formula	space group	case	functional	migration energy barrier [eV]
Au1 Pd1 Zn1	#107	diffusion of interstitial Au, path: the easiest	ML-r²SCAN on a learned potential's paths	0.2